| crystal | space group | functional | formation enthalpy [eV per atom] |
|---|---|---|---|
| intermetallic CrRh2Pt | No. 40 | ML-r2SCAN | -0.18 |
| thorium nitride Th2N | No. 166 | ML-r2SCAN | -0.97 |
| bismuth copper oxide BiCu2O4 | No. 15 | ML-r2SCAN | -0.91 |
| barium strontium magnesium oxide Ba17SrMg9O27 | No. 156 | ML-PBE0 | -2.58 |
| intermetallic Cs2Au3Bi4 | No. 69 | ML-r2SCAN | -0.27 |
| Au2GeP | Cmcm | ML-r2SCAN | 0.07 |
| Zr6Ga3NiPt12W2 | No. 47 | ML-r2SCAN | -0.88 |
| intermetallic HfZnSn2 | No. 129 | ML-r2SCAN | -0.12 |
| bismuth titanium oxide Bi2TiO5 | No. 11 | ML-r2SCAN+rVV10 | -2.10 |
| Sc2Pd6Pt | Fmmm | ML-r2SCAN | -0.77 |
| Sr2CuMgMn2F14 | No. 2 | ML-r2SCAN+U | -3.26 |
| Sn2Sb2Te4S | No. 164 | ML-r2SCANh | -0.22 |